Within ML-r2SCAN, Y2MoO6 (P2_12_12_1, orthorhombic) is found to have an effective d33 along the optimum direction of 3.7 pC/N.

Within ML-r2SCAN+U and HSE06, BaCa4Ni3F16 (Cmc2_1, orthorhombic) is found to have an effective d33 along the optimum direction of 3.7 pC/N.

Within ML-r2SCAN, ordered CuIn0.5Ga0.5SeO (C2, monoclinic) is found to have an effective d33 along the optimum direction of 5.8 pC/N.

Sr5As2S2 (Ima2, orthorhombic) was studied in ML-r2SCAN+rVV10 and r2SCAN, where its effective d33 along the optimum direction equals 8.4 pC/N.

Mn3SeO8 (P1, triclinic) was studied in ML-r2SCAN+U and HSE06, where its effective d33 along the optimum direction equals 4.5 pC/N.

Within ML-r2SCAN, Zr3MoN6 (Cmc21) is found to have an effective d33 along the optimum direction of 2.3 pC/N.

Cs2MgV2O6Cl2 (Cm) was studied in ML-r2SCAN, where its effective d33 along the optimum direction equals 21.6 pC/N.

Within ML-r2SCAN, Zn3Sc2S6 (R3, rhombohedral) is found to have an effective d33 along the optimum direction of 2.4 pC/N.